Estimated by a model fitted to DFT

TaIr3(110) (Pm-3m) deposited on SrTl(111) (Pm-3m) by estimated r2SCAN+rVV10 -> work of separation 3.01 J/m²
R-3m Al4C3(0001) on C2/m Al2O3(100) by estimated r2SCAN+rVV10 -> work of separation 0.78 J/m²
MgGeP2(101) (I-42d) deposited on MnO2(110) (P42/mnm) by estimated r2SCAN+rVV10 -> work of separation 1.76 J/m²
Fm-3m Co2MnGe(110) on P42/mnm SnO2(100) by estimated r2SCAN+rVV10 (remark: this method failed a lab check: work of separation) -> work of separation 1.89 J/m²
Fm-3m TiN(100) on R-3m CsICl2(10-11) by estimated r2SCAN+rVV10 (remark: this method failed a lab check: work of separation) -> work of separation 1.47 J/m²
W(110)/B-terminated rhombohedral MoB2-type MoB2(0001) by estimated r2SCAN+rVV10 (remark: this method has passed no lab check, and failed one on pairs that react) -> work of separation 5.23 J/m²
HfB2(0001) (P6/mmm) deposited on Ti5Al2C3(0001) (R-3m) by estimated r2SCAN+rVV10 -> work of separation 8.42 J/m²
Mg2Si(110) (Fm-3m) deposited on SnO(001) (P4/nmm) by estimated r2SCAN+rVV10 -> work of separation 0.41 J/m²
AuSn(10-11) (P63/mmc) deposited on BeO(10-10) (P63mc) by estimated r2SCAN+rVV10 (remark: this method failed a lab check: work of separation) -> work of separation 0.55 J/m²
Ni3B(010) (Pnma) deposited on TmTl(111) (Pm-3m) by estimated r2SCAN+rVV10 -> work of separation 3.63 J/m²
Hf(10-11) (P63/mmc) deposited on Ba3In2O6(001) (I4/mmm) by estimated r2SCAN+rVV10 (remark: this method failed a lab check: work of separation) -> work of separation 2.34 J/m²
Cr2AlC(0001) (P63/mmc) deposited on SbI3(0001) (R-3) by estimated r2SCAN+rVV10 (remark: this method failed a lab check: work of separation) -> work of separation 1.51 J/m²
LuPd(111) (Pm-3m) deposited on Hf(0001) (P63/mmc) by estimated r2SCAN+rVV10 -> work of separation 3.25 J/m²
Pt3Ge2(100) (Pnma) deposited on NiSb(10-10) (P63/mmc) by estimated r2SCAN+rVV10 -> work of separation 1.98 J/m²
V(100) (Im-3m) deposited on PdGe(011) (Pnma) by estimated r2SCAN+rVV10 -> work of separation 3.08 J/m²
ErMg(100) (Pm-3m) deposited on Nb5Si3(110) (I4/mcm) by estimated r2SCAN+rVV10 -> work of separation 3.14 J/m²